Surrogate-model predictions

According to ML-estimated r2SCAN+rVV10, Fm-3m ThN(100) on R-3m Ba2NF(10-14) (remark: this method failed a lab check: work of separation) has an ideal work of separation of 1 J m-2.

At the ML-estimated r2SCAN+rVV10 level, the NbPd3(112)/NiAs(10-10) interface shows an ideal work of separation of 2.7 J m-2.

At the ML-estimated r2SCAN+rVV10 level, the Y2C(0001)/rhombohedral LaAlO3(10-11) interface (remark: this method failed a lab check: work of separation) shows an ideal work of separation of 1.5 J m-2.

At the ML-estimated r2SCAN+rVV10 level, the FeNi3(100)/AgLaOS(001) interface (remark: this method failed a lab check: work of separation) shows an ideal work of separation of 2.2 J m-2.

At the ML-estimated r2SCAN+rVV10 level, the Nb(100)/CeO2(110) interface (remark: this method failed a lab check: work of separation) shows an ideal work of separation of 2.8 J m-2.

At the ML-estimated r2SCAN+rVV10 level, the Sc3InN(110)/ZnAs(010) interface (remark: this method failed a lab check: work of separation) shows an ideal work of separation of 2.2 J m-2.

According to ML-estimated r2SCAN+rVV10, the SrHg(111)/Li(110) interface has an ideal work of separation of 1.1 J m-2.

At the ML-estimated r2SCAN+rVV10 level, the HoMg(100)/MgPd(111) interface shows an ideal work of separation of 3 J m-2.

According to ML-estimated r2SCAN+rVV10, the NdHg(111)/AuZn(110) interface has an ideal work of separation of 2 J m-2.

According to ML-estimated r2SCAN+rVV10, the TaGe2(0001)/Er2O2Se(0001) interface (remark: this method failed a lab check: work of separation) has an ideal work of separation of 1.4 J m-2.

At the ML-estimated r2SCAN+rVV10 level, the TiN(100)/Pd3S(001) interface shows an ideal work of separation of 1.8 J m-2.

According to ML-estimated r2SCAN+rVV10, a La(111) coating on Ti-terminated PbTiO3(100) (remark: this method failed a lab check: a work of adhesion's change between two substrates) has an ideal work of separation of 2.4 J m-2.

According to ML-estimated r2SCAN+rVV10, the TmIn3(111)/PdTe(0001) interface has an ideal work of separation of 2.1 J m-2.

According to ML-estimated r2SCAN+rVV10, the NbAu2(11-20)/SrTl(110) interface has an ideal work of separation of 2.4 J m-2.

According to ML-estimated r2SCAN+rVV10, Al3Sc(111) on LiYF4(112) (scheelite structure) (remark: this method failed a lab check: a work of adhesion's change between two substrates) has an ideal work of separation of 0.5 J m-2.

According to ML-estimated r2SCAN+rVV10, Pm-3m KHgF3(110) on F-43m AlAs(110) has an ideal work of separation of 2 J m-2.

According to ML-estimated r2SCAN+rVV10, Cmcm YSi(010) on Pm-3m SrTiO3(110) (remark: this method failed a lab check: work of separation) has an ideal work of separation of 1.4 J m-2.

At the ML-estimated r2SCAN+rVV10 level, the Gd2BiO2(001)/fcc Co(111) interface shows an ideal work of separation of 2.7 J m-2.

At the ML-estimated r2SCAN+rVV10 level, I4/m CsAgO(110) on R-3m CuAlO2(01-12) shows an ideal work of separation of 0.5 J m-2.

At the ML-estimated r2SCAN+rVV10 level, the FeAl3Si2(001)/SrSnO3(101) interface (remark: this method failed a lab check: work of separation) shows an ideal work of separation of 2.7 J m-2.

At the ML-estimated r2SCAN+rVV10 level, F-43m GaAs(110) on I4/mcm AgAuF4(110) shows an ideal work of separation of 0.8 J m-2.

At the ML-estimated r2SCAN+rVV10 level, P-3m1 HfSe2(0001) on Cmcm InBr(010) shows an ideal work of separation of 0.3 J m-2.

According to ML-estimated r2SCAN+rVV10, the MgPSe3(0001)/BP(111)B interface has an ideal work of separation of 0.3 J m-2.

According to ML-estimated r2SCAN+rVV10, P63/mmc Be(10-10) on P63mc ZnO(10-10) (remark: this method failed a lab check: work of separation) has an ideal work of separation of 2.1 J m-2.